Q: What does ML-r2SCAN+rVV10 shifted to the HSE06 gap give for AlSiRhS in P3m1?
A: The predicted E$_{onset}$ − E$_g$ is 0.61 eV.

Task: estimate the ML-r2SCAN+SOC result for Na$_2$ZnSeBr$_2$ in Cmc2$_1$.
Answer: spin splitting of the valence band 1.4 meV

Q: What does ML-r²SCAN give for Mg$_2$Ge$_5$N$_8$ in Cc?
A: The transverse contraction ratio is 0.26.

Task: estimate the ML-r²SCAN result for Fe$_2$Pd$_3$Pt$_{15}$Au in C2/m.
Answer: energetic preference for ferromagnetism over the lowest-lying alternative ordering 6 meV per magnetic atom

Task: estimate the ML-r2SCAN+rVV10 and r2SCAN result for Rb2Li2HfTe4 in C222.
Answer: maximum thickness-mode electromechanical coupling coefficient k_t² 0.0 %

Task: estimate the ML-r²SCAN result for Ga$_6$ZnAl in P-6m2.
Answer: absorptive part ε$_2$ of the complex permittivity for 633 nm light 23

Task: estimate the ML-r²SCAN result for La$_2$CuRh$_3$Sb$_4$ in P-4m2.
Answer: normalized volume derivative of the magnetic moment, (V/M)(dM/dV) 2.1

Q: What does ML-r2SCAN+rVV10 with HSE06 band edges give for cubic Si(100) with a rhombohedral RbTbSe$_2$(10-11) overlayer (remark: 4f levels left out)?
A: The ΔE$_c$ (RbTbSe$_2$ relative to Si) is 0.2 eV.

Task: estimate the ML-r²SCAN result for NaDyGeO4 in Pnma (remark: 4f levels left out).
Answer: predicted band-gap deformation potential dE_g/d ln V -3.3 eV

Q: What does ML-r²SCAN give for Ba$_3$Ga$_4$TeAs$_2$O$_{16}$ in P2$_1$/c?
A: The ΔE to next CB is 0.2 eV.

Task: estimate the ML-r2SCAN+rVV10 result for Na2PdP in Cmcm.
Answer: mass density 4.0 g/cm³

Q: What does ML-r²SCAN give for Ba$_2$Zn$_3$InGe$_4$ in P-4m2?
A: The B/G ratio is 1.7.